This document contains no calculations or measurements, only machine-learned estimates of what each named method would give. Some random noise has been added.

For the Na/Ge(110) heterointerface hosting one vanadium atom in an interstitial position (remark: an idealized interface), we find the ML-predicted r²SCAN segregation energy (minimum dopant energy over interface sites minus its energy within the semiconductor) to be -2.3 eV.
For reference, the ML-predicted r²SCAN segregation energy (energy change on moving the dopant from inside the semiconductor to its most stable interface site) for an extra iron atom between lattice sites at an interface site in the TaB2/Si(100) stack (remark: an idealized interface) is about -2.4 eV.
Modelling the Cr_i defect at the interface that Si(100) forms with amorphous Al2Hf2O7 (remark: an idealized interface; a learned potential made the glass) with ML-predicted r²SCAN, one finds that the segregation energy per dopant atom is 0.56 eV.
The entry for one indium atom in place of a host Ge atom at the interface that Ge(110) forms with La2Ni3 (relaxed from COD 1540869) (remark: an idealized interface) records the ML-predicted r²SCAN segregation energy per dopant atom as -0.8 eV.
The short answer is that the ML-predicted r²SCAN segregation energy (final minus initial energy as the dopant leaves the semiconductor interior for the best interface site) for substitutional carbon on the Si site at the interface of Yb on SiGe(110) (remark: an idealized interface) is about -0.4 eV.
With the ML-predicted r²SCAN functional, the interfacial dopant segregation energy for a single antimony atom replacing Si at the interface between Nb and Si(100) (remark: an idealized interface) works out to about -0.8 eV.
With the ML-predicted r²SCAN functional, the dopant segregation energy (best interface site relative to the semiconductor interior, negative if the interface is preferred) for interstitial sodium at the junction of Ta5Si3 and SiGe(100) (remark: an idealized interface) works out to -1.9 eV.
The ML-predicted r²SCAN data give the bulk-to-interface segregation energy for an extra oxygen atom between lattice sites at the boundary between Ge(100) and a film of ScCu2Ga (remark: an idealized interface) as about -2.8 eV.
For the segregation energy (energy change on moving the dopant from inside the semiconductor to its most stable interface site) for interstitial aluminum at the buried interface of BaGe6-covered Si(110) (remark: an idealized interface), the ML-predicted r²SCAN value is about -2.2 eV.
